Compound, Symmetry, System, Method, Remark, Result
AlGaO3, P63/mmc, "neutral Al vacancy, Al-rich", ML-r²SCAN, -, formation energy 13.30 eV
Al3Cr2Sb7, No. 87, -, ML-r²SCAN, -, plasma frequency 2.37 eV
AlCr2O8Tl, No. 12, -, ML-r²SCAN, -, formation energy -2.04 eV/atom
Al0.6La0.4O1.5/4H-SiC, -, -, ML-r2SCAN with hybrid band edges, a learned potential made the glass; this method failed a lab check, electron barrier 0.92 eV
As2BeSn, No. 115, temperature: 300, ML-r²SCAN, -, mean lattice thermal conductivity with one isotope of each element at 300 K by the Boltzmann equation in r2SCAN 38 W/(m K)
B11PSi2, No. 8, "boron interstitial (B_i), in the growth that favours it most", ML-r2SCAN+rVV10 with HSE06 band edges, further charges may be stable, formation energy with Fermi level in mid gap 4.46 eV
Ge2Rh2Th, No. 139, "Ge_Rh + Rh_Ge antisite pair, charge: 0", ML-r²SCAN, -, energy to exchange two nearby atoms 2.22 eV
(111) BiSb3Sr2Te8 surface, No. 141, -, ML-r2SCAN+rVV10, -, surface energy 0.35 J/m2
Cu30Li6Pt14Rb7, No. 123, -, ML-r²SCAN, -, formation energy -0.13 eV/atom
P2SSc3, No. 71, "sulfur vacancy migration, ion charge: -2, path: the easiest", ML-r2SCAN+rVV10 on a learned potential's paths, -, migration barrier 3.16 eV
As4HfRa4, No. 82, -, ML-r²SCAN, -, electronic permittivity by r2SCAN 7.92
Ba3SrAl4, P4/mmm, -, ML-GGA-PBEsol, -, shear modulus 17.9 GPa
amorphous SiO2/HfO2 interface modified by an oxide layer of 50 at.% Sc and 50 at.% U on a cation basis, -, -, ML-r²SCAN, a learned potential made the glass; this method failed a lab check; the HfO2 is largely crystalline, threshold shift -0.145 V
FrSmTe3Zn, No. 63, -, ML-r2SCAN+rVV10, -, formation energy -1.30 eV/atom
AlCdInS4, No. 82, "indium interstitial (In_i), in the growth that favours it most", ML-r2SCAN with HSE06 band edges, further charges may be stable, formation energy with Fermi level in mid gap 1.27 eV
(100) K3Sc2Se6U surface, No. 79, -, ML-r2SCAN+rVV10, -, ionization potential 2.75 eV
(10-11) Co7Mn2Y3 surface, No. 166, -, ML-r²SCAN, -, work function 2.91 eV
InOPSr, No. 110, -, ML-HSE, -, electronic permittivity 6.26
C10H8Cl2CuN2, No. 15, -, ML-r2SCAN+rVV10, -, electron effective mass 18.1 m_e
CaCo3Ge3Re, No. 2, -, ML-r²SCAN, -, formation energy -0.18 eV/atom
Li4O5W, No. 2, cobalt replacing lithium (CoLi), ML-r2SCAN with HSE06 band edges, further charges may be stable, transition level above valence band (+1/0) 3.94 eV
amorphous SiO2/HfO2 interface modified by an oxide layer of 75 at.% Y and 25 at.% Eu on a cation basis, -, -, ML-r²SCAN, a learned potential made the glass; this method failed a lab check; the HfO2 is largely crystalline, threshold shift -0.406 V
GeO8Ti3, No. 21, "oxygen interstitial (O_i), in the growth that favours it most", ML-r2SCAN with HSE06 band edges, further charges may be stable, formation energy with Fermi level in mid gap 2.81 eV
Ga2AsSb(001) contacted by Pd5B2, -, -, ML-r²SCAN, -, interface energy 0.28 J/m²